Machine-learning estimates, not calculations

compound, symmetry, case, theory, result
beta-Ga2O3, C2/m, C on Ga's site next to interstitial Fe, estimated hybrid DFT (HSE06), binding energy (positive if they attract) (Fermi level at the conduction band's bottom) 1.1 eV
alpha-Al2O3, R-3c, Ta on Al's site next to interstitial H, surrogate hybrid DFT (HSE06), binding energy (positive if they attract) (between neutral defects) 3.27 eV
w-AlN, -, Mn-vacancy pair (Mn_Al–V_N), estimated hybrid DFT (HSE06), binding energy (positive if they attract) (Mn_Al(-1) + v_N(+1) → Mn_Al–v_N(0)) 1.52 eV
diamond cubic Si, "Fd-3m, No. 227", Ag-B pair (Ag_Si–B_Si), ML-hybrid DFT (HSE06), binding energy (positive if they attract) (between neutral defects) 0.8 eV
h-BN, "P63/mmc, No. 194", C-F pair (C_N–F_N), ML-estimated hybrid DFT (HSE06), binding energy (positive if they attract) (C_N(-1) + F_N(+2) → C_N–F_N(+1)) 2.88 eV
wurtzite ZnO, P63mc, C on O's site next to a vacancy of Zn, ML-predicted hybrid DFT (HSE06), binding energy (positive if they attract) (C_O(+4) + v_Zn(0) → C_O–v_Zn(+4)) 6.17 eV
monoclinic O2Zr, "P21/c, No. 14", Be-N pair (Be_Zr–N_O), surrogate hybrid DFT (HSE06), binding energy (positive if they attract) (Fermi level at the conduction band's bottom) -0.49 eV
wurtzite GaN, "P63mc, No. 186", Nb-P pair (Nb_Ga–P_N), surrogate hybrid DFT (HSE06), binding energy (positive if they attract) (Fermi level at mid-gap) 0.14 eV
diamond-cubic Ge, -, Fe-Mn pair (Fe_i–Mn_i), ML-predicted hybrid DFT (HSE06), binding energy (positive if they attract) (Fermi level at mid-gap) 0.49 eV
β-CSi, -, Se-Zn pair (Se_Si–Zn_C), ML-predicted hybrid DFT (HSE06), binding energy (positive if they attract) (Fermi level at the valence band's top) 0.72 eV
cubic O3Y2, Ia-3, manganese atom occupying an yttrium lattice site neighboring manganese at an interstitial site, surrogate hybrid DFT (HSE06), binding energy (positive if they attract) (between neutral defects) 2.56 eV
MgO, Fm-3m, B on Mg's site next to interstitial Ni, estimated hybrid DFT (HSE06), binding energy (positive if they attract) (B_Mg(-2) + Ni_i(0) → B_Mg–Ni_i(-2)) 2.22 eV
HfO2, "Pca21, No. 29", La-Be pair (La_Hf–Be_i), ML-hybrid DFT (HSE06), binding energy (positive if they attract) (between neutral defects) 3.32 eV
C, "Fd-3m, No. 227", B-F pair (B_C–F_i), ML-estimated hybrid DFT (HSE06), binding energy (positive if they attract) (B_C(-1) + F_i(-1) → B_C–F_i(-2)) -1.4 eV
2H-MoS2, P63/mmc, Mn on Mo's site next to a vacancy of Mo, ML-estimated hybrid DFT (HSE06), binding energy (positive if they attract) (between neutral defects) 0.9 eV
GaInO4Zn, "P2/m, No. 10", "B-Sc pair (B_In–Sc_Zn), modeled as an ordered alloy", surrogate hybrid DFT (HSE06), binding energy (positive if they attract) (Fermi level at mid-gap) 0.26 eV